Estimated by a model fitted to DFT

At the ML-HSE level, the (Ni<sub>i</sub>–Va<sub>O</sub>) defect complex in argutite (germania) shows a complex binding energy for (Va<sub>O</sub>-Ni<sub>i</sub>)<sup>0</sup> formed from Va<sub>O</sub><sup>0</sup> + Ni<sub>i</sub><sup>0</sup> (positive if bound) of 1.26 eV.
According to ML-HSE, vacancy-mediated I diffusion on the O sublattice in polar orthorhombic hafnia (3+ charge state) has a migration barrier of 2.24 eV.